Estimates, from a fitted model

compound | ML-estimated c lattice parameter [nm]
BaMn2WO6 [#146] 1.35
RbMg4Pb2 [#140] 1.47
TiHN [#129] 0.446
Tb2Au2I [#194] 1.17